Estimates from a network trained on simulations for materials that may not exist (not simulated directly).

formula; space group; theory; interband ε2 (0.75 eV)
GaHfV2; No. 225; ML-DFT (r2SCAN); 23